Neither calculated nor measured, every value below is a machine-learned model's estimate of what the named method would find. Some random noise has been added.

Turning to an interface holding 5.1e14 Cl atoms per square centimetre between Ni(111) and baddeleyite-type ZrO2(111) (remark: not checked against measurements), the ML-estimated r2SCAN relaxed adhesion energy (work per area to split the interface, minimized over which surface keeps the impurity) amounts to about 0.0 J/m².
System: Os(0001) on rhenium diboride-type ReB2(11-20) with 4.0 atoms/nm² of S between them (remark: this method has passed no lab check, and failed one on pairs that react); functional: ML-estimated r2SCAN+rVV10; interfacial work of separation: about 2.9 J/m².
The relaxed separation energy per unit area obtained with ML-estimated r2SCAN for Hf(0001) on Hf-ended HfB2(0001) (aluminium diboride structure) with Si impurities at 6.7e14 cm⁻² trapped beneath the film (remark: not checked against measurements) is 3.81 J/m².
System: an interface holding 5.3 atoms of B per square nanometre between Ru(0001) and Ga-ended Ti2GaC(0001) (211 MAX structure) (remark: not checked against measurements); functional: ML-estimated r2SCAN; work of separation after relaxation: about 3.6 J/m².
For TiN(001) on LaPO4(010) (monazite structure) with an amount of B equivalent to 2/3 ML between them (remark: this method failed a lab check: a work of adhesion's change between two substrates), ML-estimated r2SCAN+rVV10 gives the relaxed work of separation as about 0.6 J/m2.
Density functional theory with ML-estimated r2SCAN puts the work of adhesion (energy per area to part the interface into relaxed surfaces, leaving the impurity where the energy is lower) for a film of Ru(0001) on SrF2(111) (fluorite structure) with Ti at 0.67 monolayer coverage at the interface (remark: not checked against measurements) at 0.76 J/m2.
ML-estimated r2SCAN puts the film-substrate work of separation (including relaxation, with the impurity remaining on the surface where it is more stable) for a layer of TiAl(101) on a substrate of polar orthorhombic hafnia-type ZrO2(210) with 7.8 Mn atoms per square nanometre sandwiched between them (remark: not checked against measurements) at about 1.6 J/m².
Based on ML-estimated r2SCAN, the relaxed interfacial work of separation for a layer of Sn(100) on a substrate of β-YF3-type YF3(001) with Cr at an areal density of 5.7 nm^-2 sandwiched between them (remark: not checked against measurements) is estimated at about 0.22 J/m².
The ML-estimated r2SCAN separation energy per unit area (after relaxation, impurity kept on the side that minimizes the energy) for a film of Ta(110) on TiAl-ended antiperovskite-type Ti3AlN(001) with 0.67 ML of F at the interface (remark: not checked against measurements) is 1.0 J/m2.
Density functional theory with ML-estimated r2SCAN+rVV10 puts the relaxed work of adhesion for Cu(111) deposited over Al at a coverage of 0.47 ML on Al2O3(11-20) (corundum structure) (remark: this method failed a lab check: a work of adhesion's change between two substrates) at 1.48 J/m².
Using ML-estimated r2SCAN+rVV10, we find that the relaxed interfacial work of separation for the Au(001)-on-SiO2(101) (α-cristobalite structure) interface carrying Cr at a coverage of 1/4 ML (remark: this method failed a lab check: a work of adhesion's change between two substrates) is about 0.26 J/m².
For a system consisting of Ir(111) on V-ended aluminium diboride-type VB2(0001) with 5.6 atoms/nm² of H trapped beneath the film (remark: this method has passed no lab check, and failed one on pairs that react), the ML-estimated r2SCAN+rVV10 relaxed work of separation (cost per unit area of detaching the film, with the impurity on the more favourable face) is 4.7 J/m2.
Turning to the TiAl(101)/TaN-ended Ta2N(11-21) (ε-Fe2N structure) boundary decorated with 7.8 atoms/nm² of Zr (remark: not checked against measurements), the ML-estimated r2SCAN work of separation amounts to 2.8 J/m2.
The ML-estimated r2SCAN+rVV10 prediction for the film-substrate work of separation (including relaxation, with the impurity remaining on the surface where it is more stable) of the Re(0001)/tungsten carbide-type MoC(10-10) stack with N at 12.2 atoms per nm² between the layers (remark: this method has passed no lab check, and failed one on pairs that react) is 2.4 J/m2.
For the relaxed film-substrate work of separation of Au(001) on YF3(111) (β-YF3 structure) with an amount of Cr equivalent to 0.93 ML trapped beneath the film (remark: not checked against measurements), ML-estimated r2SCAN yields 0.6 J/m².
The entry for RuAl(110) on rhombohedral perovskite-type LaAlO3(10-14) with N at 7.4 atoms per nm² trapped beneath the film (remark: this method failed a lab check: a work of adhesion's change between two substrates) records the ML-estimated r2SCAN+rVV10 work of separation (relaxed separated slabs minus the joined interface, per unit area, with the impurity on its preferred side) as 1.8 J/m².
